All values below are estimates from a machine-learned model of what the named method would give, not calculations or measurements. Some random noise has been added.

The surrogate r2SCAN value of the dopant segregation energy (best interface site relative to the semiconductor interior, negative if the interface is preferred) for the W_i defect at the buried interface of TiPt3-covered Si(001) (remark: an idealized interface) is -1.6 eV.
Checked the surrogate r2SCAN work of adhesion (energy per area to part the interface into relaxed surfaces, leaving the impurity where the energy is lower) for the Pd(111)/CaO(110) (rock salt structure) boundary decorated with 3.1 C atoms per square nanometre (remark: not checked against measurements) and got 1.7 J/m2.
For the O interstitial adjacent to Si on the Zn sublattice in wurtzite ZnO (remark: all defects neutral), we find the surrogate HSE06 pair binding energy to be 2.4 eV.
Our surrogate HSE06 estimate of the binding energy (separated minus paired, all defects neutral) for a pair of adjacent defects in bulk 2H-WS2 comprising the F_S substitutional defect and Cr occupying one W site is 1.23 eV.
For a system consisting of a single Ti interstitial directly beside the Cr interstitial in litharge-type SnO, the surrogate HSE06 pair stabilization energy (energy saved by combining two neutral defects into a neutral complex) is -0.6 eV.
For a single Li interstitial and the Hf-on-Ge substitution side by side in Ge (Fd-3m), surrogate HSE06 gives the binding energy (drop in energy from two distant neutral defects to one neutral pair) as about 0.76 eV.
Next is the nearest-neighbour pair of the Re_Sc substitutional defect and one Ag atom in an interstitial position in Sc2O3, where surrogate HSE06 puts the pair binding energy (energy of the isolated neutral defects minus that of the neutral pair) at 1.10 eV.
The association energy (energy released on pairing, with all species neutral) for Sc at a site normally held by Mo with substitutional Te on the S site as its nearest neighbour in monolayer MoS2, according to surrogate HSE06, is 0.40 eV.
The surrogate r2SCAN data give the interfacial segregation energy for Pt3Si (cementite type) on Ge(111) with interstitial Mn at the interface (remark: an idealized interface) as about -3.2 eV.
Checked the surrogate HSE06 binding energy (separated minus paired, all defects neutral) for a defect pair in litharge-type SnO with the Pt_i defect next to interstitial Pd and got 1.40 eV.
For a single Sb vacancy in zinc-blende GaSb after capturing Ta at an interstitial site (remark: all defects neutral), surrogate HSE06 gives the defect-pair binding energy as 2.37 eV.
Our surrogate r2SCAN estimate of the best-site segregation energy for an extra O atom between lattice sites at the interface that SiGe(001) forms with Zr2Si (remark: an idealized interface) is about -1.8 eV.
As for an interstitial Fe atom and a single Al atom replacing Si on neighbouring sites in SiGe, the neutral-pair binding energy (positive when the pair is more stable than its separate neutral parts) with surrogate HSE06 comes out at 1.6 eV.
Within the surrogate r2SCAN approximation, the relaxed adhesion energy (work per area to split the interface, minimized over which surface keeps the impurity) for the Sc(0001)/CrB-type VB(111) junction incorporating S impurities at 5.7e14 cm⁻² (remark: not checked against measurements) takes the value about 2.45 J/m2.
Modelling a film of Cu(111) on anti-rutile-type Ti2N(111) with 9.3 atoms of B per square nanometre at the interface (remark: not checked against measurements) with surrogate r2SCAN, one finds that the work of separation (relaxed separated slabs minus the joined interface, per unit area, with the impurity on its preferred side) is about 3.53 J/m².
Going by surrogate r2SCAN, the interface segregation energy (referenced to the dopant inside the semiconductor, negative if the best interface site attracts it) for the Fe interstitial placed at the amorphous Ga0.9Al0.1O1.5-on-Si(001) interface (remark: an idealized interface; a learned potential made the glass) should be about -0.5 eV.
